Estimates, from a fitted model

ML-estimated band gap [eV]
Ag1 As2 (P2_1/c, monoclinic) 0.75
Sr9ScBi7Te3O30 2.7
PdHgGeSe4 1.3
Co1 Eu2 O1 S6 Si2 2.1
Ge0.04Ti0.96O2 3.2
Ca2 La1 Nb1 O6 4.1
O3 Pt1 Zn1 2.1
Cs1 Mo1 Nb1 O6 3.3
Mn2.6Fe0.4O4 1.9
Ag2 S4 Sn1 Sr1 1.6
F-43m InBi0.02Sb0.98 0.16
La1.8Ga0.2Ge2S7 2.8
Ba2 Dy1 Eu2 Mg2 Sb5 0.48
F8 P1 V1 3.6
H2 Mo3 Nd2 O17 Se2 3.5
Ti0.8Al0.2O2 3.3
RbHf0.92Zr0.08AgTe3 0.67
Mg1 Ni1 O4 Sn1 (Pnma, orthorhombic) 3.3
Ni1 O3 Zr1 (Pbam, orthorhombic) 3.5
CaCr0.37Mo0.63O4 (I4_1/amd, tetragonal) 3.3
H1 O8 S2 Sc1 6.5
Ce1 Ga1 Se3 1.6
CsEuV4S12 0.74
Ba2 Cu2 O2 S2 Zn1 2.6